Compound, Space group, Case, Functional, Vacuum work function [eV]
hexagonal CaZnGe, P63/mmc, (10-12) surface, ML-r2SCAN, 3.70